Estimated by a model fitted to DFT

Within ML-HSE06, O on C's site next to Ru on Si's site in 4H-SiC is found to have a binding energy for E_F pinned at the conduction band's bottom of 1.7 eV.

Within ML-predicted HSE06, a Fe_i interstitial beside C at an O site in polar orthorhombic HfO2 is found to have a stabilization energy of the pair in C_O(+1) + Fe_i(+1) → C_O–Fe_i(+2) of 1.38 eV.

Within surrogate HSE06, C substituting for Al next to substitutional Lu on the Al sublattice in α-Al2O3 in R-3c (remark: shallow levels aren't counted) is found to have a ε(-1/-3) above the valence band maximum of 6.08 eV.

Within ML-HSE06, scandium at a tin site beside nitrogen at an oxygen site in rutile SnO2 in P42/mnm is found to have a binding energy (positive if they attract) (N_O(+2) + Sc_Sn(0) → N_O–Sc_Sn(+2)) of 2.2 eV.

The nearest-neighbour pair of the Nb-on-La substitution and substitutional Lu on the La site in hexagonal La2O3 was studied in ML-HSE06 (remark: shallow levels aren't counted), where its -2/-3 thermodynamic level below the CBM equals 0.09 eV.

Al occupying one Si site and an interstitial K atom side by side in silicon was studied in estimated HSE06, where its reaction energy gain for Al_Si(-1) + K_i(+1) → Al_Si–K_i(0) equals 0.58 eV.

Sb atom at an interstitial site with charge +3 in Y3Al5O12 in Ia-3d (garnet) was studied in ML-HSE06, where its energy barrier for diffusion (excluding formation) equals 1.35 eV.

Ge on Ga's site next to interstitial vanadium (V, which isn't a vacancy) in beta-Ga2O3 in C2/m was studied in ML-HSE06 (remark: shallow levels aren't counted), where its ε(3+/2+) − Ev equals 2.78 eV.

Within ML-estimated HSE06, the Cl_N-P_N pair in wurtzite GaN in P63mc (remark: shallow levels aren't counted) is found to have a charge transition level (+2/0) below the conduction band minimum of 0.21 eV.

Within ML-HSE06, migration of interstitial aluminum in TiO2 in I41/amd (anatase, charge +1) is found to have a kinetic barrier to long-range diffusion of 1.33 eV.

Within ML-HSE06, gallium at a zinc site next to silicon replacing a zinc atom in zinc-blende ZnSe in F-43m is found to have an energy gain upon Ga_Zn(+1) + Si_Zn(+2) → Ga_Zn–Si_Zn(+3) of -0.56 eV.

A Be interstitial beside Nb at a Zr site in monoclinic ZrO2 was studied in ML-predicted HSE06, where its binding energy for Nb_Zr(-1) + Be_i(+2) → Nb_Zr–Be_i(+1) equals 0.95 eV.